crystalline W3ZrC4 on amorphous ZrO2 with 2 O/nm² between them | ML-DFT (r2SCAN) (remark: a learned potential made the glass) | unrelaxed work of separation: 3.59 J/m²
RuPd gate electrode on a-HfSiO4 | ML-DFT (r2SCAN) (remark: a learned potential made the glass) | unrelaxed work of separation: 0.70 J/m²
PdGa gate electrode on a-Al2O3 | ML-DFT (r2SCAN) (remark: a learned potential made the glass) | unrelaxed work of separation: 0.74 J/m²
Hf3Mo gate electrode on a-Al2O3 | ML-DFT (r2SCAN) (remark: a learned potential made the glass) | unrelaxed work of separation: 3.74 J/m²